Estimates for ideal, clean interfaces

Task: estimate the ML-predicted r²SCAN+rVV10 result for cubic ScPd3(100)/face-centered cubic Pt(111).
Answer: ideal work of separation 4.49 J m⁻²

Task: estimate the ML-predicted r²SCAN+rVV10 result for cubic BeS(111)A/rhombohedral Tl2O(0001).
Answer: ideal work of separation 0.47 J m⁻²

Task: estimate the ML-predicted r²SCAN+rVV10 result for L12 NbRh3(111)/hexagonal TaB2(10-12).
Answer: ideal work of separation 4.27 J m⁻²

Task: estimate the ML-predicted r²SCAN+rVV10 result for cubic YH2(110)/orthorhombic CaAg(010).
Answer: ideal work of separation 1.47 J m⁻²

Task: estimate the ML-predicted r²SCAN+rVV10 result for I4/mmm Pt2Si(101) on R-3m RbSmO2(10-14) (remark: this method failed a lab check: work of separation).
Answer: ideal work of separation 1.13 J m⁻²

Task: estimate the ML-predicted r²SCAN+rVV10 result for hexagonal Ru7B3(0001)/hexagonal Zr(0001).
Answer: ideal work of separation 5.38 J m⁻²

Q: What does ML-predicted r²SCAN+rVV10 give for Pmmn Cu3Ge(100) on I41/amd Mo2N(101)?
A: The ideal work of separation is 3.84 J m⁻².

Task: estimate the ML-predicted r²SCAN+rVV10 result for rock-salt NbN(100)/tetragonal Mo5Si3(101).
Answer: ideal work of separation 2.69 J m⁻²

Task: estimate the ML-predicted r²SCAN+rVV10 result for hexagonal MoP(10-11)/CrB-type TaB(001).
Answer: ideal work of separation 5.88 J m⁻²

Q: What does ML-predicted r²SCAN+rVV10 give for Fm-3m Rh(110) on Im-3m Mo(100)?
A: The ideal work of separation is 5.37 J m⁻².

Q: What does ML-predicted r²SCAN+rVV10 give for face-centered cubic Pd(100)/tetragonal Nb3Si2(110)?
A: The ideal work of separation is 5.08 J m⁻².

Q: What does ML-predicted r²SCAN+rVV10 give for cubic LiZn(100)/orthorhombic NbB(010)?
A: The ideal work of separation is 2.88 J m⁻².

Task: estimate the ML-predicted r²SCAN+rVV10 result for cubic LiZn(100)/hexagonal K3Bi(0001) (remark: this method failed a lab check: work of separation).
Answer: ideal work of separation 0.55 J m⁻²

Q: What does ML-predicted r²SCAN+rVV10 give for cubic Ca(100)/cubic LaTe(100)?
A: The ideal work of separation is 0.73 J m⁻².

Q: What does ML-predicted r²SCAN+rVV10 give for monoclinic TiO(201)/orthorhombic V3B4(001)?
A: The ideal work of separation is 3.9 J m⁻².

Q: What does ML-predicted r²SCAN+rVV10 give for body-centered cubic W(100)/NaCl-type ThP(100)?
A: The ideal work of separation is 3.17 J m⁻².

Q: What does ML-predicted r²SCAN+rVV10 give for tetragonal CuAlS2(101)/HfO2(011) [Pbca]?
A: The ideal work of separation is 1.83 J m⁻².

Q: What does ML-predicted r²SCAN+rVV10 give for TiAl(101)/K-terminated KMgF3(001) (remark: this method failed a lab check: a work of adhesion's change between two substrates)?
A: The ideal work of separation is 0.36 J m⁻².

Task: estimate the ML-predicted r²SCAN+rVV10 result for trigonal Ho2O2Se(01-11)/orthorhombic CsCuO(110).
Answer: ideal work of separation 0.38 J m⁻²

Task: estimate the ML-predicted r²SCAN+rVV10 result for monoclinic YTaO4(010)/rhombohedral InSe(0001).
Answer: ideal work of separation 0.31 J m⁻²

Task: estimate the ML-predicted r²SCAN+rVV10 result for hexagonal Tc(10-10)/D8m W5Si3(110).
Answer: ideal work of separation 5.01 J m⁻²

Task: estimate the ML-predicted r²SCAN+rVV10 result for Ga(010)/Li-terminated LiAlO2(101) (remark: this method failed a lab check: a work of adhesion's change between two substrates).
Answer: ideal work of separation 0.64 J m⁻²

Q: What does ML-predicted r²SCAN+rVV10 give for trigonal Ti6O(0001)/hexagonal Na3P(0001) (remark: this method failed a lab check: work of separation)?
A: The ideal work of separation is 1.15 J m⁻².

Task: estimate the ML-predicted r²SCAN+rVV10 result for MgCu2-type YNi2(100)/tetragonal Y2BiO2(001).
Answer: ideal work of separation 2.2 J m⁻²

Q: What does ML-predicted r²SCAN+rVV10 give for MgCu2-type HfMo2(111)/trigonal CaMg2Sb2(0001) (remark: this method failed a lab check: work of separation)?
A: The ideal work of separation is 2.44 J m⁻².

Task: estimate the ML-predicted r²SCAN+rVV10 result for hexagonal NbSe2(0001)/tetragonal CuMnAs(100).
Answer: ideal work of separation 1.1 J m⁻²

Task: estimate the ML-predicted r²SCAN+rVV10 result for rhombohedral KLaTe2(0001)/cubic AgBr(111).
Answer: ideal work of separation 0.35 J m⁻²

Q: What does ML-predicted r²SCAN+rVV10 give for cubic Sc3InN(110)/orthorhombic Ir2Si(001)?
A: The ideal work of separation is 3.7 J m⁻².

Q: What does ML-predicted r²SCAN+rVV10 give for Ir(111)/Mo2N(001) (remark: this method has passed no lab check, and failed one on pairs that react)?
A: The ideal work of separation is 4.17 J m⁻².

Q: What does ML-predicted r²SCAN+rVV10 give for tetragonal Zr3Te(100)/hexagonal Ti(10-11)?
A: The ideal work of separation is 3.36 J m⁻².

Task: estimate the ML-predicted r²SCAN+rVV10 result for Cu3Au-type HfIr3(100)/trigonal La2O2S(01-11) (remark: this method failed a lab check: work of separation).
Answer: ideal work of separation 1.92 J m⁻²

Q: What does ML-predicted r²SCAN+rVV10 give for rhombohedral La2GeI2(0001)/rhombohedral NaLuS2(10-14)?
A: The ideal work of separation is 0.26 J m⁻².